# Predictions of a model fitted to DFT for possibly hypothetical materials

| compound | functional | remark | result |
|---|---|---|---|
| Sc₂O₃ deposited on GaAs | ML-r2SCAN with hybrid band edges | a learned potential made the glass; this method failed a lab check | conduction band offset of Sc₂O₃ with respect to GaAs 1.92 eV |
| Ti₀.₈P₀.₂O₁.₈N₀.₂ deposited on 4H-SiC | ML-r2SCAN with hybrid band edges | a learned potential made the glass; this method failed a lab check | conduction band offset of Ti₀.₈P₀.₂O₁.₈N₀.₂ with respect to 4H-SiC -0.10 eV |
| Si₀.₇Ta₀.₃O₂.₁₅ deposited on 4H-SiC | ML-r2SCAN with hybrid band edges | a learned potential made the glass; this method failed a lab check | conduction band offset of Si₀.₇Ta₀.₃O₂.₁₅ with respect to 4H-SiC 1.53 eV |
| Ti₀.₇P₀.₃O₂.₁₅ deposited on GaN | ML-r2SCAN with hybrid band edges | a learned potential made the glass; this method failed a lab check | conduction band offset of Ti₀.₇P₀.₃O₂.₁₅ with respect to GaN 1.18 eV |
| Si₀.₈Nb₀.₂O₂.₁ deposited on 4H-SiC | ML-r2SCAN with hybrid band edges | a learned potential made the glass; this method failed a lab check | conduction band offset of Si₀.₈Nb₀.₂O₂.₁ with respect to 4H-SiC 1.39 eV |
| BeSiO₃ deposited on InGaAs₂ | ML-r2SCAN with hybrid band edges | a learned potential made the glass; this method failed a lab check | conduction band offset of BeSiO₃ with respect to InGaAs₂ 4.54 eV |
| amorphous Zr0.9Si0.1O1.71N0.19 on 4H-SiC | ML-r2SCAN with hybrid band edges | a learned potential made the glass; this method failed a lab check | conduction band offset of Zr₀.₉Si₀.₁O₁.₇₁N₀.₁₉ with respect to 4H-SiC 0.26 eV |
| Hf₀.₉Si₀.₁O₂ deposited on 1L-MoS₂ | ML-r2SCAN with hybrid band edges | a learned potential made the glass; this method failed a lab check | conduction band offset of Hf₀.₉Si₀.₁O₂ with respect to MoS₂ 2.35 eV |
| Mg₀.₆Be₀.₄O deposited on 3C-SiC | ML-r2SCAN with hybrid band edges | a learned potential made the glass; this method failed a lab check | conduction band offset of Mg₀.₆Be₀.₄O₁ with respect to 3C-SiC 3.12 eV |
| Ba₀.₆Ti₀.₄O₁.₄ deposited on GaN | ML-r2SCAN with hybrid band edges | a learned potential made the glass; this method failed a lab check | conduction band offset of Ba₀.₆Ti₀.₄O₁.₄ with respect to GaN 1.81 eV |
| Hf₀.₇Zn₀.₃O₁.₇ deposited on SiGe₃ | ML-r2SCAN with hybrid band edges | a learned potential made the glass; this method failed a lab check | conduction band offset of Hf₀.₇Zn₀.₃O₁.₇ with respect to SiGe₃ 2.04 eV |
| Mg₀.₇Lu₀.₃O₁.₁₅ deposited on GaSb | ML-r2SCAN with hybrid band edges | a learned potential made the glass; this method failed a lab check | conduction band offset of Mg₀.₇Lu₀.₃O₁.₁₅ with respect to GaSb 2.03 eV |
| Lu₀.₇Ti₀.₃O₁.₆₅ deposited on 4H-SiC | ML-r2SCAN with hybrid band edges | a learned potential made the glass; this method failed a lab check | conduction band offset of Lu₀.₇Ti₀.₃O₁.₆₅ with respect to 4H-SiC 0.09 eV |
| Ga₀.₉Sc₀.₁O₁.₅ deposited on 4H-SiC | ML-r2SCAN with hybrid band edges | a learned potential made the glass; this method failed a lab check | conduction band offset of Ga₀.₉Sc₀.₁O₁.₅ with respect to 4H-SiC -0.82 eV |
| amorphous Al0.5Mg0.5O0.76N0.33 on InGaAs2 | ML-r2SCAN with hybrid band edges | a learned potential made the glass; this method failed a lab check | conduction band offset of Al₀.₅Mg₀.₅O₀.₇₆N₀.₃₃ with respect to InGaAs₂ 2.17 eV |
| NScO₄ deposited on GaN | ML-r2SCAN with hybrid band edges | a learned potential made the glass; this method failed a lab check | conduction band offset of NScO₄ with respect to GaN 2.00 eV |